# Neural-network predictions for known or invented materials

| Formula | Method | Remark | Threshold shift [V] |
|---|---|---|---|
| stack with a mixed oxide of calcium (50%) and neodymium (50%) between amorphous SiO2 and amorphous HfO2 | ML-r²SCAN | a learned potential made the glass; this method failed a lab check; the HfO2 is largely crystalline | -0.762 |
| stack with a mixed oxide of germanium (75%) and calcium (25%) between amorphous SiO2 and amorphous HfO2 | ML-r²SCAN | a learned potential made the glass; this method failed a lab check; the HfO2 is largely crystalline | -0.295 |
| stack with a mixed oxide of niobium (75%) and indium (25%) between amorphous SiO2 and amorphous HfO2 | ML-r²SCAN | a learned potential made the glass; this method failed a lab check; the HfO2 is largely crystalline | -0.177 |
| stack with a mixed oxide of phosphorus (75%) and carbon (25%) between amorphous SiO2 and amorphous HfO2 | ML-r²SCAN | a learned potential made the glass; this method failed a lab check; the HfO2 is largely crystalline | -0.558 |
| stack with a mixed oxide of promethium (75%) and calcium (25%) between amorphous SiO2 and amorphous HfO2 | ML-r²SCAN | a learned potential made the glass; this method failed a lab check; the HfO2 is largely crystalline | -0.666 |
| stack with a mixed oxide of aluminum (50%) and lithium (50%) between amorphous SiO2 and amorphous HfO2 | ML-r²SCAN | a learned potential made the glass; this method failed a lab check; the HfO2 is largely crystalline | -0.511 |
| amorphous SiO2/HfO2 with an oxide layer of 75% Yb and 25% Zr | ML-r²SCAN | a learned potential made the glass; this method failed a lab check; the HfO2 is largely crystalline | -0.199 |
| stack with a mixed oxide of holmium (75%) and technetium (25%) between amorphous SiO2 and amorphous HfO2 | ML-r²SCAN | a learned potential made the glass; this method failed a lab check; the HfO2 is largely crystalline | -0.303 |